According to ML-DFT (r2SCAN), LaGaO3 (lanthanum gallium oxide) in I4mm (temp. 300 K) has an isotope-pure lattice thermal conductivity (LTC) of 5.2 W m-1 K-1.
According to ML-r2SCAN+rVV10, CsRb3Mn6S8 (cesium rubidium manganese sulfide) in R3 (temp. 300 K) has an isotope-pure lattice thermal conductivity (LTC) of 1.08 W m-1 K-1.
At the ML-r2SCAN+rVV10 level, LaCl3 (lanthanum chloride) in R-3 (temp. 300 K) shows an isotope-pure lattice thermal conductivity (LTC) of 1.24 W m-1 K-1.
At the ML-DFT (r2SCAN) level, SB2 in P21/m (temp. 300 K) shows an isotope-pure lattice thermal conductivity (LTC) of 83 W m-1 K-1.
At the ML-DFT (r2SCAN) level, RbUF6 (rubidium uranium fluoride) in R-3 (temp. 300 K) shows an isotope-pure lattice thermal conductivity (LTC) of 0.93 W m-1 K-1.
At the ML-DFT (r2SCAN) level, SrCa3Mg12Sn2N12 in P-1 (temp. 300 K) shows an isotope-pure lattice thermal conductivity (LTC) of 4.3 W m-1 K-1.
According to ML-r2SCAN+rVV10, Mg12SnSe10S4 in Pmm2 (at 300 K) has an isotope-pure lattice thermal conductivity (LTC) of 8.3 W m-1 K-1.
According to ML-r2SCAN+rVV10, ScSe2 (scandium selenide) in P21/c (temp. 300 K) has an isotope-pure lattice thermal conductivity (LTC) of 2.64 W m-1 K-1.
At the ML-DFT (r2SCAN) level, La5Sm2Y3O15 (lanthanum samarium yttrium oxide) in P3m1 (temp. 300 K) shows an isotope-pure lattice thermal conductivity (LTC) of 3.3 W m-1 K-1.
At the ML-DFT (r2SCAN) level, ZnInAsS in R3m (temperature: 300) shows a directionally averaged lattice thermal conductivity κl at 300 K for a monoisotopic composition (Peierls–Boltzmann equation, r2SCAN) of 8.7 W m-1 K-1.
According to ML-r2SCAN+rVV10, intermetallic BaCa2Bi2 in P-3m1 (temp. 300 K) has an isotope-pure lattice thermal conductivity (LTC) of 3.13 W m-1 K-1.
At the ML-DFT (r2SCAN) level, CsRbSrNpO6 in P-1 (at 300 K) shows an isotope-pure lattice thermal conductivity (LTC) of 1.35 W m-1 K-1.